Estimated by a model fitted to DFT

## zinc-blende InP, nearest-neighbor pair of a Na atom at an interstitial site and Se substituting for P
ML-estimated HSE06 results
charge-conserving binding energy for Se_P(+1) + Na_i(+1) → Se_P–Na_i(+2): -0.39 eV

## wurtzite GaN (P63mc), K_Ga-Na_Ga complex
ML-predicted HSE06 results
fixed-charge binding energy (q = -4): -1.45 eV

## wurtzite AlN (P63mc), Cl_i interstitial paired with a H interstitial
ML-HSE06 results
binding energy of the complex formed via Cl_i(-1) + H_i(+1) → Cl_i–H_i(0): 1.77 eV

## rutile TiO2, nearest-neighbour configuration of La at a site normally held by Ti and one Be atom in an interstitial position
ML-estimated HSE06 results
defect-pair binding energy for La_Ti(+1) + Be_i(+2) → La_Ti–Be_i(+3): 0.05 eV

## α-Al2O3, complex of a single Ga atom replacing Al and an interstitial C atom at nearest-neighbour separation
surrogate HSE06 results
pair binding energy at total charge +2: 0.27 eV

## β-Si3N4 (P63/m), Na at a Si site next to an O_i interstitial
ML-HSE06 results
binding energy at E_F = the valence band's top: 1.84 eV

## alpha-quartz SiO2 (P3221), Hf at a Si site next to interstitial Be
ML-predicted HSE06 results
binding energy for E_F pinned at mid-gap: 0.35 eV

## m-ZrO2, Cl occupying one O site with the W_Zr substitutional defect as its nearest neighbour
ML-estimated HSE06 results
energy lowering upon pairing, Cl_O(+3) + W_Zr(+2) → Cl_O–W_Zr(+5): -0.9 eV

## cassiterite (SnO2), nearest-neighbor pair of a lithium atom at an interstitial site and an extra, interstitial copper atom
ML-HSE06 results
stabilization energy of the pair in Cu_i(+1) + Li_i(+1) + 2 e⁻ → Cu_i–Li_i(0): -0.08 eV

## hafnon, HfSiO4, Fe interstitial next to a Na atom at an interstitial site
estimated HSE06 results
Fermi-level-dependent binding energy at mid-gap: -0.25 eV

## monoclinic HfO₂ (P2₁/c), vanadium at an interstitial site adjacent to oxygen-site sulfur
ML-estimated HSE06 results
association energy (S_O⁻¹ + vanadiumᵢ⁻² -> (S_O–vanadiumᵢ)⁻³, positive means attraction): 0.59 eV

## zinc-blende GaAs, vacancy of Ga next to interstitial As
surrogate HSE06 results
charge-neutral pair binding energy: 3.06 eV